Estimates, from a fitted model

Columns: ML-estimated formation enthalpy [eV/atom]; ML-estimated bulk modulus B [gigapascals]; ML-estimated volume per atom [Å³]; ML-estimated linear thermal expansion coefficient [10⁻⁶/K]
SrGdLaO4 is -3.56, 100, 16.00, 11.6
NbZn12 is -0.12, 90, 15.01, 19.7
Pd2P6 is -0.33, 120, 16.98, 8.2
Yb0.04Dy0.96CoO2.968 is -2.66, 200, 10.29, 9.2
ordered In0.5Ga0.5Co (#225) is -0.14, 160, 13.54, 13.2
AlRhS is -0.92, 140, 15.29, 10.3
MnMoF6 (#2) is -2.75, 14, 14.29, 24.4
ZnP0.05As0.95O5.5H4 is -1.35, 44, 10.06, 14.8
K3S (#194) is -0.93, 11, 45.7, 44.6
sodium trithiocarbonate is -0.72, 19, 21.5, 32.1
ScP0.0696N0.8004O0.1 is -2.19, 180, 12.05, 9.5
Mn2Te4PtSe2 is -0.40, 46, 24.4, 13.9
Te2SeO6 is -1.01, 45, 14.86, 18.0
Zr5Co2Si4 is -0.91, 150, 16.62, 8.8
Ca1.2Nd0.8CoO4 is -2.71, 140, 12.09, 11.4
scandium bromide is -1.99, 15, 30.5, 23.6
Sb8Se9 is -0.23, 41, 27.4, 17.9
BRh2 is -0.26, 250, 11.39, 10.1
CoAlSiO4F is -2.90, 140, 10.23, 8.4
Cs2KYBr6 is -2.19, 14, 39.4, 34.2
Na4Pd3O5 is -1.21, 77, 13.03, 18.4
Tl2ZrZn2Cl10 is -1.57, 16, 28.1, 25.2
ordered LiIn3Te4.5Se0.5 is -0.58, 26, 32.8, 11.1
Ni3O2 is -0.86, 180, 9.81, 12.1